Values estimated by a neural network for real and hypothetical materials:

Within ML-HSE06 + SOC, In0.6875Al0.3125As/AlAs0.4375Sb0.5625 on GaAs(001) (remark: this method failed a lab check) is found to have an electron barrier from the first layer into the second of 0.22 eV. Y6AlSb2 (P-62m) was studied in ML-r2SCAN+rVV10, where its shear modulus equals 36.7 GPa. Within ML-r2SCAN meta-GGA, FeCoNi2 (P4/mmm) is found to have a plasma frequency of 6.84 eV. La4Ir2Br (R-3m) was studied in ML-HSE06 hybrid DFT, where its predicted band gap equals 0.00 eV. Within ML-r2SCAN meta-GGA, the V3Ru(221) surface (Pm-3n) is found to have a work function of 4.02 eV. Within ML-r2SCAN meta-GGA, Li2La12Ti4S17 (Fm-3m) is found to have a plasma frequency of 1.93 eV. Interstitial Cr in GaCr3N4 (Pm) was studied in ML-r2SCAN with HSE06 band edges (remark: further charges may be stable), where its transition level above valence band (0/-1) equals 1.78 eV. Within ML-r2SCAN+D4, FrLiAl3GaSb2Te4 (P-1) is found to have a bulk modulus of 26.9 GPa. Na2CdSiO4 (I-42m) was studied in ML-r2SCAN meta-GGA, where its electron effective mass equals 0.43 m_e. TlBO3 (P2_1/c) was studied in ML-HSE06 hybrid DFT, where its electronic permittivity equals 3.97. Mg vacancy diffusion in MgSiN2 (I-42d) (ion charge: 2, path: the easiest) was studied in ML-r2SCAN on a learned potential's paths, where its migration barrier equals 0.76 eV. Within an ML model of a dielectric-dependent hybrid + SOC, a Ba0.5Sr0.5Zr0.25Sn0.75O3/CaSnO3 heterostructure, pseudomorphic on PbZr0.5Hf0.5O3(001) (remark: this method failed a lab check) is found to have a hole barrier from the first layer into the second of 0.12 eV.